Surrogate-model predictions

## Pt(001) bonded to B-terminated ZrB2(0001)
estimated r2SCAN+rVV10 results
remark: this method has passed no lab check, and failed one on pairs that react
work of separation: 5.03 J/m2

## P63/mmc Pt2Si3(10-10) on Im-3m Na(100)
estimated r2SCAN+rVV10 results
work of separation: 1.42 J/m2

## cementite-type Cr3C(011)/cubic LaRu2(110) stack
estimated r2SCAN+rVV10 results
work of separation: 4.95 J/m2

## C15 ZrW2(100)/cubic TaIr3(100) stack
estimated r2SCAN+rVV10 results
work of separation: 6.27 J/m2

## Fm-3m Co2MnAl(100) on P4/nmm BiOF(001)
estimated r2SCAN+rVV10 results
remark: this method failed a lab check: work of separation
work of separation: 1.36 J/m2

## bcc Li(111)/rhombohedral AlF3(10-11) stack
estimated r2SCAN+rVV10 results
remark: this method failed a lab check: work of separation
work of separation: 1.62 J/m2

## C-type Pr2O3(100)/tetragonal TmOI(001) stack
estimated r2SCAN+rVV10 results
work of separation: 0.87 J/m2

## Sr(111) on MoN(10−11) (δ-MoN structure)
estimated r2SCAN+rVV10 results
remark: this method has passed no lab check, and failed one on pairs that react
work of separation: 2.27 J/m2

## orthorhombic BeSiN2(010)/orthorhombic Ca2Ge(100) stack
estimated r2SCAN+rVV10 results
work of separation: 1.78 J/m2

## CsCl-type LiTl(100)/tetragonal Hf3Ge(100) stack
estimated r2SCAN+rVV10 results
work of separation: 2.16 J/m2

## Fm-3m CaTe(100) on Pm-3m CsHgF3(100)
estimated r2SCAN+rVV10 results
work of separation: 1.61 J/m2

## orthorhombic Co2Si(100)/tetragonal Ta2Ni(110) stack
estimated r2SCAN+rVV10 results
work of separation: 5.96 J/m2

## cubic LaPb3(111)/orthorhombic MoP2(010) stack
estimated r2SCAN+rVV10 results
work of separation: 1.28 J/m2

## bcc V(100)/trigonal MgAl2C2(0001) stack
estimated r2SCAN+rVV10 results
remark: this method failed a lab check: work of separation
work of separation: 2.81 J/m2

## hexagonal Ho(10-10)/hexagonal InN(10-10) stack
estimated r2SCAN+rVV10 results
remark: this method failed a lab check: work of separation
work of separation: 3.33 J/m2

## P-3m1 TiSe2(0001) on R-3c LaCuO3(11-20)
estimated r2SCAN+rVV10 results
work of separation: 0.38 J/m2

## rhombohedral MoS2(0001)/orthorhombic SrSnO3(001) stack
estimated r2SCAN+rVV10 results
work of separation: 0.42 J/m2

## fcc Au(111)/cubic PtSn2(110) stack
estimated r2SCAN+rVV10 results
work of separation: 1.75 J/m2

## cubic Nb3Sn(110)/cubic ScPt(110) stack
estimated r2SCAN+rVV10 results
work of separation: 3.36 J/m2

## P42/mnm TaO2(100) on R-3m Sr3V2O8(0001)
estimated r2SCAN+rVV10 results
remark: this method failed a lab check: work of separation
work of separation: 0.72 J/m2

## Fm-3m Co2FeGa(100) on Pm-3m BaSnO3(100)
estimated r2SCAN+rVV10 results
remark: this method failed a lab check: work of separation
work of separation: 2.71 J/m2

## rhombohedral PtTe(0001)/rhombohedral CrI3(0001) stack
estimated r2SCAN+rVV10 results
remark: this method failed a lab check: work of separation
work of separation: 0.35 J/m2

## orthorhombic AlInN2(110) [wurtzite (10-10)]/trigonal SrMg2As2(10-11) stack
estimated r2SCAN+rVV10 results
work of separation: 1.25 J/m2

## monoclinic TaSe3(001)/trirutile Bi2MgO6(110) stack
estimated r2SCAN+rVV10 results
remark: this method failed a lab check: work of separation
work of separation: 1.08 J/m2

## cubic CoGa(110)/bcc K(110) stack
estimated r2SCAN+rVV10 results
work of separation: 1.13 J/m2

## orthorhombic PdGe(101)/hexagonal VP(10-10) stack
estimated r2SCAN+rVV10 results
work of separation: 2.02 J/m2

## cubic MgAg(110)/fcc Pt(100) stack
estimated r2SCAN+rVV10 results
work of separation: 4.18 J/m2

## cubic Nb3Pt(110)/hexagonal Co(10-10) stack
estimated r2SCAN+rVV10 results
work of separation: 4.35 J/m2

## tetragonal AgYTe2(001)/cubic BaTe(100) stack
estimated r2SCAN+rVV10 results
work of separation: 0.49 J/m2

## C15 YRh2(111)/cubic NdB6(111) stack
estimated r2SCAN+rVV10 results
work of separation: 2.73 J/m2

## Al(111) bonded to La2SiO5(−101)
estimated r2SCAN+rVV10 results
remark: this method failed a lab check: a work of adhesion's change between two substrates
work of separation: 1.04 J/m2

## rhombohedral PdCoO2(0001)/trigonal Sb2Te(0001) stack
estimated r2SCAN+rVV10 results
work of separation: 2.63 J/m2